Estimated by a model fitted to DFT

{"compound": "rock-salt MgO", "system": "1NN complex of a single Mn atom replacing Mg with Ge substituting for Mg", "method": "ML-estimated HSE06", "remark": "shallow levels aren't counted", "ε(-1/-2) above the valence band maximum [eV]": 6.25}
{"compound": "rutile SnO2", "space_group": "P42/mnm", "system": "empty Sn lattice site as a nearest neighbour of a single Si atom replacing Sn", "method": "estimated HSE06", "remark": "shallow levels aren't counted", "transition level for 0/-1 relative to the VBM [eV]": 1.96}
{"compound": "bixbyite Y2O3", "system": "nitrogen on the oxygen site paired with titanium substituting for yttrium", "method": "ML-HSE06", "remark": "shallow levels aren't counted", "transition level above valence band (+2/+1) [eV]": 1.76}
{"compound": "InGaZnO4", "space_group": "P2/m", "system": "Zn occupying one In site immediately neighbouring one Sn atom in place of a host Ga atom, an ordered alloy", "method": "ML-estimated HSE06", "remark": "shallow levels aren't counted", "ε(+1/0) above the valence band maximum [eV]": 0.3}
{"compound": "θ-Al2O3", "system": "gallium replacing an aluminum atom next to a selenium atom occupying an oxygen site", "method": "estimated HSE06", "remark": "shallow levels aren't counted", "transition level above valence band (+3/+2) [eV]": 0.21}
{"compound": "monoclinic HfO2", "space_group": "P21/c", "system": "Li_i defect and the Li_i defect on neighbouring sites", "method": "estimated HSE06", "remark": "shallow levels aren't counted", "position of the +2/0 level above the VBM [eV]": 4.99}
{"compound": "alpha-quartz SiO2", "space_group": "P3221", "system": "N_O-Zn_Si complex", "method": "ML-estimated HSE06", "remark": "shallow levels aren't counted", "0/-1 thermodynamic level (from VBM) [eV]": 2.65}
{"compound": "wurtzite GaN", "system": "Hf replacing a Ga atom next to a Be_i interstitial", "method": "ML-estimated HSE06", "remark": "shallow levels aren't counted", "energy of the +3/+1 transition above the valence band top [eV]": 2.84}
{"compound": "zircon-type HfSiO4", "system": "La on the Hf site paired with a K atom at an interstitial site", "method": "estimated HSE06", "remark": "shallow levels aren't counted", "ε(0/-2) above the valence band maximum [eV]": 6.49}
{"compound": "bulk hexagonal BN", "system": "nearest-neighbour configuration of Na at an interstitial site and C occupying one N site", "method": "ML-estimated HSE06", "remark": "shallow levels aren't counted", "energy of the +1/0 transition above the valence band top [eV]": 1.05}
{"compound": "2H-WSe2", "space_group": "P63/mmc", "system": "Cr at an interstitial site in the first coordination shell of a single Ca atom replacing W", "method": "surrogate HSE06", "remark": "shallow levels aren't counted", "ε(0/-1) above the valence band maximum [eV]": 0.64}
{"compound": "bixbyite In2O3", "space_group": "Ia-3", "system": "Mo on In's site next to S on O's site", "method": "ML-predicted HSE06", "remark": "shallow levels aren't counted", "transition level for +7/+5 relative to the VBM [eV]": 0.02}